{"formula": "orthorhombic Sc₅Hf₅Si₆", "sg": "Amm2, No. 38", "xc": "ML-r²SCAN+rVV10", "energy of cohesion [eV atom⁻¹]": 6.01}
{"formula": "AcSc(GaO3)2", "sg": "R-3", "xc": "ML-HSE06", "predicted direct band gap [eV]": 5.72}
{"formula": "triclinic Se₃V(AsO₄)₆", "sg": "P1, No. 1", "xc": "ML-r²SCAN+U shifted to the HSE06 gap", "η_max of an ideal 0.5 μm thick solar cell (direct transitions only) [%]": 4.4}
{"formula": "rhombohedral ordered CaTe₀.₅S₀.₅", "sg": "R3̄m, No. 166", "xc": "ML-HSE06", "predicted Eg^SOC [eV]": 1.86}
{"formula": "tetragonal MnCo₄Zn₃", "sg": "P4/mmm, No. 123", "xc": "ML-r²SCAN", "largest local moment [μB]": 3.21}
{"formula": "Mg2ZnGa8", "sg": "P4/mmm", "xc": "ML-r²SCAN", "inverse volume compressibility [GPa]": 58}
{"formula": "Ba2Ge4S3Se7", "sg": "F-43m", "xc": "ML-r²SCAN+rVV10", "energy of cohesion [eV atom⁻¹]": 3.97}
{"formula": "hexagonal TiIn₂", "sg": "P6₃/mmc, No. 194", "case": "(101̄0) face", "xc": "ML-r²SCAN", "half the trace of the surface stress tensor (tensile positive) [N/m]": 2.26}